Estimated by a model fitted to DFT

When Pm-3m TmIn3(110) on Fm-3m Rb2S(110) is calculated with surrogate r²SCAN+rVV10 (remark: this method failed a lab check: work of separation), the interface separation energy is 0.76 J/m2.

We ran surrogate r²SCAN+rVV10 on an AgScSe2(10-10)/Ag2BaSnS4(010) junction and found that its interface separation energy is 0.82 J/m2.

We ran surrogate r²SCAN+rVV10 on a MgBe2N2(10-11)/SrAl4O7(100) junction and found that its interface separation energy is 0.74 J/m2.

We ran surrogate r²SCAN+rVV10 on a NbSb2(20-1)/Fe3Al(100) junction and found that its interface separation energy is 2.56 J/m2.

We ran surrogate r²SCAN+rVV10 on R-3m Ge4As2Te7(0001) on Pnma LaGaO3(110) and found that its interface separation energy is 0.29 J/m2.

We ran surrogate r²SCAN+rVV10 on a CoPt(001)/Sr3Sn2O7(100) junction (remark: this method failed a lab check: work of separation) and found that its interface separation energy is 0.83 J/m2.

When a Ba(110) coating on TiSi2(001) (C49 structure) is calculated with surrogate r²SCAN+rVV10 (remark: this method has passed no lab check, and failed one on pairs that react), the work of interfacial separation per unit area is 1.55 J/m2.

When P63/mmc Be(10-10) on Fd-3m C(111) is calculated with surrogate r²SCAN+rVV10 (remark: this method failed a lab check: work of separation), the interface separation energy is 4.25 J/m2.

We ran surrogate r²SCAN+rVV10 on a Pd(001) coating on ZnF2(100) (rutile type) (remark: this method has passed no lab check, and failed one on pairs that react) and found that its work of interfacial separation per unit area is 0.61 J/m2.

We ran surrogate r²SCAN+rVV10 on R-3c Ni3C(10-14) on Pm-3m YPd3(110) and found that its interface separation energy is 3.51 J/m2.

When Pnnm NiSb2(010) on Pna21 CdP2(100) is calculated with surrogate r²SCAN+rVV10 (remark: this method failed a lab check: work of separation), the interface separation energy is 0.89 J/m2.

We ran surrogate r²SCAN+rVV10 on a Cr(110)/Mg(10-10) junction and found that its interface separation energy is 2.44 J/m2.

When a RuAl(110) coating on Nb2C(01−11) (anti-CdI2 type) is calculated with surrogate r²SCAN+rVV10 (remark: this method has passed no lab check, and failed one on pairs that react), the work of interfacial separation per unit area is 4.18 J/m2.

We ran surrogate r²SCAN+rVV10 on a Ti(0001) coating on OsB2(110) (ruthenium diboride type) (remark: this method has passed no lab check, and failed one on pairs that react) and found that its work of interfacial separation per unit area is 5.48 J/m2.

When Au(001) on LaAlO3(11−20) (rhombohedral perovskite structure) is calculated with surrogate r²SCAN+rVV10 (remark: this method failed a lab check: a work of adhesion's change between two substrates), the work of interfacial separation per unit area is 0.88 J/m2.

We ran surrogate r²SCAN+rVV10 on a ZrSiS(001)/Nb3Al2C(100) junction and found that its interface separation energy is 1.76 J/m2.

We ran surrogate r²SCAN+rVV10 on an YPt2(110)/YTaO4(001) junction (remark: this method failed a lab check: work of separation) and found that its interface separation energy is 1.49 J/m2.

When a SnWO4(010)/AgAlTe2(110) junction is calculated with surrogate r²SCAN+rVV10, the interface separation energy is 0.21 J/m2.

When a V2C(010)/ZnTiO3(0001) junction is calculated with surrogate r²SCAN+rVV10 (remark: this method failed a lab check: work of separation), the interface separation energy is 2.32 J/m2.

We ran surrogate r²SCAN+rVV10 on Pbcn BiVO4(001) on Immm Li2PdO2(001) and found that its interface separation energy is 0.95 J/m2.

We ran surrogate r²SCAN+rVV10 on a MoB(001)/Cu3Al(100) junction and found that its interface separation energy is 3.88 J/m2.

When Pbcn W2C(101) on Im-3m Ta(110) is calculated with surrogate r²SCAN+rVV10, the interface separation energy is 5.27 J/m2.

When a HfSiS(001)/Zr(10-10) junction is calculated with surrogate r²SCAN+rVV10, the interface separation energy is 2.28 J/m2.

We ran surrogate r²SCAN+rVV10 on P63/mmc MoS2(0001) on Fm-3m Cs2PbCl6(111) and found that its interface separation energy is 0.22 J/m2.

We ran surrogate r²SCAN+rVV10 on a Be(0001)/V2C(111) junction and found that its interface separation energy is 3.78 J/m2.

We ran surrogate r²SCAN+rVV10 on an Ag2F(01-11)/GaSb(100) junction (remark: this method failed a lab check: work of separation) and found that its interface separation energy is 1.19 J/m2.

When a BeS(110)/LaYO3(100) junction is calculated with surrogate r²SCAN+rVV10, the interface separation energy is 1.64 J/m2.

When a TbZn(100)/t-HfO2(100) junction is calculated with surrogate r²SCAN+rVV10 (remark: this method failed a lab check: work of separation), the interface separation energy is 2.25 J/m2.

When Pnma SrNbO3(010) on Pmmn Cu3Sn(001) is calculated with surrogate r²SCAN+rVV10, the interface separation energy is 1.36 J/m2.

When a NdMg2(100)/BaSnO3(110) junction is calculated with surrogate r²SCAN+rVV10 (remark: this method failed a lab check: work of separation), the interface separation energy is 3.01 J/m2.

We ran surrogate r²SCAN+rVV10 on a TiC(100)/PdSb2(100) junction and found that its interface separation energy is 1.01 J/m2.

We ran surrogate r²SCAN+rVV10 on a hexagonal CdS(10-10)/K2PtS2(011) junction and found that its interface separation energy is 0.46 J/m2.